Machine-learning estimates, not calculations

ML-predicted r²SCAN+rVV10 run on ScB2 (10-11) [P6/mmm] deposited on Hf2Si (001) [I4/mcm] finished: work of separation = 4.2 J/m²
ML-predicted r²SCAN+rVV10 run on Bi (01-12) [R-3m] deposited on PbClF (001) [P4/nmm] (remark: this method failed a lab check: work of separation) finished: work of separation = 0.2 J/m²
ML-predicted r²SCAN+rVV10 run on Hf2Si (101) [I4/mcm] deposited on C (110) [Fd-3m] (remark: this method failed a lab check: work of separation) finished: work of separation = 4.5 J/m²
ML-predicted r²SCAN+rVV10 run on PrB6 (111) [Pm-3m] deposited on Ta5Si3 (101) [I4/mcm] finished: work of separation = 3.2 J/m²
ML-predicted r²SCAN+rVV10 run on RuAl(110) on HfSiO4(100) (zircon structure) (remark: this method failed a lab check: a work of adhesion's change between two substrates) finished: work of separation = 1 J/m²
ML-predicted r²SCAN+rVV10 run on Fm-3m Ir(111) on C2/c Pd5B2(100) finished: work of separation = 3.9 J/m²
ML-predicted r²SCAN+rVV10 run on YPd3 (110) [Pm-3m] deposited on Ba2ZrO4 (001) [I4/mmm] (remark: this method failed a lab check: work of separation) finished: work of separation = 1.1 J/m²
ML-predicted r²SCAN+rVV10 run on PtSi (011) [Pnma] deposited on NbIr (101) [P4/mmm] finished: work of separation = 3.4 J/m²
ML-predicted r²SCAN+rVV10 run on NaHoS2 (0001) [R-3m] deposited on BAs (111)B [F-43m] finished: work of separation = 0.7 J/m²
ML-predicted r²SCAN+rVV10 run on InP (110) [F-43m] deposited on Cu2SiS3 (010) [Cc] finished: work of separation = 0.5 J/m²
ML-predicted r²SCAN+rVV10 run on Co2Al9 (011) [P21/c] deposited on NiS (11-20) [R3m] finished: work of separation = 2 J/m²
ML-predicted r²SCAN+rVV10 run on Ni (111) [Fm-3m] deposited on Cu2CdGeTe4 (001) [I-42m] (remark: this method failed a lab check: work of separation) finished: work of separation = 1.9 J/m²